Neural-network predictions for materials that may not exist (not first-principles results)

Formula; Symmetry; Case; Method; Remark; Result
a-SiO₂/(Dy,Yb)O_x/a-HfO₂ (Dy:Yb = 75:25 in the interlayer); -; -; ML-r²SCAN; "a learned potential made the glass; this method failed a lab check; the HfO2 is largely crystalline"; V_th shift -0.368 V
Zn/β-Ga₂O₃(100) stack; -; -; ML-r2SCAN with HSE06 band edges; this method failed a lab check; Schottky barrier to the conduction band 0.32 eV
Cu₂MgSnTe₄; I4̄2m, no. 121; Cl interstitial defect; an ML model of the study of a defect (r2SCAN+rVV10, against HSE06's band edges); further charges may be stable; defect formation energy E_f (E_F at midgap, most favorable chemical potentials) 2.41 eV
Ba₄As₂IBr; Pbcn, no. 60; -; ML-r2SCAN+rVV10; -; modulus of rigidity (G) 14.1 GPa